Estimated by a model fitted to DFT

According to ML-estimated r2SCAN+rVV10, the dihafnium sulfide (10$\bar{1}$2) [P6$_3$/mmc]/trinickel boride (001) [Pnma] interface has a work of separation of 4.5 J m⁻².

According to ML-estimated r2SCAN+rVV10, AgMg(110)/palladium monosilicide (111) (MnP type) (remark: this method has passed no lab check, and failed one on pairs that react) has a work of separation of 2.2 J m⁻².

At the ML-estimated r2SCAN+rVV10 level, the Zr$_3$O(0001) [R$\bar{3}$c]/trititanium aluminide (0001) [P6$_3$/mmc] interface shows a work of separation of 4.1 J m⁻².

According to ML-estimated r2SCAN+rVV10, R-3m LiPb(01-12) on Pm-3m Pd3Sn(111) has a work of separation of 1.7 J m⁻².

According to ML-estimated r2SCAN+rVV10, the lanthanum dihydride (111) [Fm$\bar{3}$m]/HoTl(111) [Pm$\bar{3}$m] interface has a work of separation of 1.5 J m⁻².

At the ML-estimated r2SCAN+rVV10 level, the aluminum phosphide (110) [F$\bar{4}$3m]/calcium stannate (001) [Pnma] interface shows a work of separation of 2.2 J m⁻².

According to ML-estimated r2SCAN+rVV10, the PdGa(111) [P2$_1$3]/bismuth ruthenate (111) [Fd$\bar{3}$m] interface has a work of separation of 1.9 J m⁻².

At the ML-estimated r2SCAN+rVV10 level, the Ti$_2$AlN(0001) [P6$_3$/mmc]/Ba$_4$As$_2$O(101) [I4/mmm] interface (remark: this method failed a lab check: work of separation) shows a work of separation of 1.7 J m⁻².

At the ML-estimated r2SCAN+rVV10 level, the strontium(0001) [P6$_3$/mmc]/Mo$_2$GaC(0001) [P6$_3$/mmc] interface shows a work of separation of 2.3 J m⁻².

At the ML-estimated r2SCAN+rVV10 level, Pnnm Zr2Se(010) on P-62m Pd2Si(0001) shows a work of separation of 3.1 J m⁻².

At the ML-estimated r2SCAN+rVV10 level, Pnma Fe3C(010) on Pna21 BeSiN2(010) (remark: this method failed a lab check: work of separation) shows a work of separation of 3.5 J m⁻².

At the ML-estimated r2SCAN+rVV10 level, the FeNi$_3$(111) [Pm$\bar{3}$m]/AuSn(0001) [P6$_3$/mmc] interface shows a work of separation of 2.7 J m⁻².